Estimates, from a fitted model

# ML-estimated transverse sound velocity [km s⁻¹]; ML-estimated Debye temperature [K]; ML-estimated bulk modulus K [GPa]; ML-estimated thermal conductivity [W/(cm K)]
LiAlRu4O8 = 3.18 466 190 0.053
LiYSe2 = 2.38 268 42 0.0256
Mg2SnGeAs4 = 2.43 284 60 0.0480
CuOsSeO = 1.97 224 120 0.0472
Na4LiSiAs3 = 2.45 283 30 0.0143
Na0.96Ca0.04Mg0.032Al0.968Si2O6 = 5.1 767 140 0.058
chlorine monofluoride = 1.46 167 7.7 0.0177
TmCr2 = 2.14 284 90 0.056
Fe6Co5 = 3.36 476 180 1.32
NaAl2Cu2Te4Se2 = 1.66 177 34 0.0156